Rough figures, taken from calculations and perturbed at random.

Property: transition level below conduction band (+8/+6); system: a N–S defect pair (Nᵢ–S_{O}) in monoclinic hafnium oxide (remark: S_O–N_i(+8) may not be converged; S_O–N_i(+6) may not be converged; S_O–N_i can rearrange into a lower defect; a level of S_O–N_i may be missing); approximate hybrid DFT (HSE06) value: 5.1 eV.
Q: What is the approximate hybrid DFT (HSE06) transition level below conduction band (+1/0) for a vacancy–Al defect pair (V_{O}–Al_{Zr}) in ordered Hf₀.₅Zr₀.₅O₂ (Pc, modeled as an ordered alloy)? A: about 1.57 eV.
For substitutional Li on the Al site in wurtzite aluminum nitride, we find the approximate hybrid DFT (HSE06) transition level below conduction band (0/-1) to be about 4.24 eV.
System: a Ti–Sr defect pair (Ti_{Hf}–Sr_{Hf}) in ordered Hf₀.₅Zr₀.₅O₂ (Pc, modeled as an ordered alloy) (remark: the host may rearrange around Sr_Hf–Ti_Hf(+1); a lower state of Sr_Hf–Ti_Hf(+1) may be missing; the host may rearrange around Sr_Hf–Ti_Hf(0)); functional: approximate hybrid DFT (HSE06); transition level below conduction band (+1/0): about 5.15 eV.
The transition level below conduction band (+5/+4) for substitutional N on the O site in bixbyite indium oxide (Ia3̄) (remark: N_O(+5) may not be converged), according to approximate hybrid DFT (HSE06), is about 2.21 eV.
Approximate hybrid DFT (HSE06) predicts the transition level below conduction band (+2/+1) for a N–Al defect pair (N_{O}–Al_{Ge}) in alpha-quartz germanium dioxide (P3₁21) (remark: Al_Ge–N_O(+2) has rearranged away from the named sites; the host may rearrange around Al_Ge–N_O(+2)) to be about 4.26 eV.
Approximate hybrid DFT (HSE06) transition level below conduction band (-1/-3) for an O–Zr defect pair (Oᵢ–Zr_{La}) in A-type lanthanum oxide (remark: the host may rearrange around Zr_La–O_i(-3)): -0.22 eV.
We report the approximate hybrid DFT (HSE06) transition level below conduction band (-2/-4) for a N–H defect pair (Nᵢ–Hᵢ) in monoclinic hafnium oxide (remark: H_i–N_i(-2) can rearrange into a lower defect; the host may rearrange around H_i–N_i(-2); the host may rearrange around H_i–N_i(-4); H_i–N_i(-4) may not be converged; H_i–N_i can rearrange into a lower defect) as about 0.8 eV.
Going by approximate hybrid DFT (HSE06), the transition level below conduction band (+2/+1) for S on O's site next to interstitial Cu in α-quartz SiO2 (P3221) (remark: S_O–Cu_i(+2) is lower with its parts further apart) should be about 6.2 eV.
Approximate hybrid DFT (HSE06) puts the transition level below conduction band (0/-2) for interstitial H next to interstitial H in HfO2 (Pca21) at 2.3 eV.
For a Hf–C defect pair (Hf_{Si}–C_{Si}) in α-quartz silica (remark: C_Si–Hf_Si(-2) can rearrange into a lower defect; C_Si–Hf_Si(-2) has rearranged away from the named sites; the host may rearrange around C_Si–Hf_Si(-2); C_Si–Hf_Si can rearrange into a lower defect), we find the approximate hybrid DFT (HSE06) transition level below conduction band (0/-2) to be 1.04 eV.
Next is a vacancy–Al defect pair (V_{O}–Al_{Si}) in zircon-type ZrSiO₄, where approximate hybrid DFT (HSE06) puts the transition level below conduction band (0/-1) at about 1.97 eV.
Going by approximate hybrid DFT (HSE06), the transition level below conduction band (+4/+3) for a vacancy–Fe defect pair (V_{O}–Fe_{Ti}) in antiferrodistortive strontium titanate (remark: sensitive to the host's soft mode; the perfect host can distort, which the reference lacks) should be 2.87 eV.
